{"compound": "Na5ReN4", "space_group": "Pmmn", "method": "ML-r²SCAN", "estimated least direct gap with spin-orbit coupling [eV]": 2.64}
{"compound": "Ba3ZnPa2O9", "space_group": "P-3m1, no. 164", "method": "ML-r²SCAN", "estimated least direct gap with spin-orbit coupling [eV]": 3.18}
{"compound": "MgCaHfO4", "space_group": "I4mm, no. 107", "method": "ML-HSE06", "estimated least direct gap with spin-orbit coupling [eV]": 5.33}
{"compound": "LaScWO6", "space_group": "P-31c, no. 163", "method": "ML-HSE06", "estimated least direct gap with spin-orbit coupling [eV]": 4.77}
{"compound": "NaSb2YCl4", "space_group": "P1, no. 1", "method": "ML-HSE06", "estimated least direct gap with spin-orbit coupling [eV]": 1.26}
{"compound": "Cs6Be3Sn3S4O8", "space_group": "R-3m", "method": "ML-r²SCAN+rVV10", "estimated least direct gap with spin-orbit coupling [eV]": 2.75}
{"compound": "RbSe2IO8", "space_group": "C2/m, no. 12", "method": "ML-r²SCAN", "estimated least direct gap with spin-orbit coupling [eV]": 2.85}
{"compound": "Cu2CdGeTe3O", "space_group": "Cm, no. 8", "method": "ML-r²SCAN+rVV10", "estimated least direct gap with spin-orbit coupling [eV]": 0.19}
{"compound": "CsLiHgS2", "space_group": "C2/m, no. 12", "method": "ML-HSE06", "estimated least direct gap with spin-orbit coupling [eV]": 2.23}
{"compound": "CsRbAuBr", "space_group": "R3m, no. 160", "method": "ML-r²SCAN+rVV10", "estimated least direct gap with spin-orbit coupling [eV]": 3.25}
{"compound": "B4As2S11", "space_group": "P-1, no. 2", "method": "ML-HSE06", "estimated least direct gap with spin-orbit coupling [eV]": 2.66}
{"compound": "BaB2Te2O6", "space_group": "P-1, no. 2", "method": "ML-r²SCAN+rVV10", "estimated least direct gap with spin-orbit coupling [eV]": 1.66}